Formula	Space group	Method	Result
InGa₂Cl₇	Pna2₁	ML-r²SCAN+rVV10	cohesive energy 3.17 eV/atom
Fe₃Co₆Ag₃Pd₇Rh₂	I-4m2	ML-r2SCAN meta-GGA	absorption of a small sphere in water (400 to 700 nm) 14.5 μm²/μm³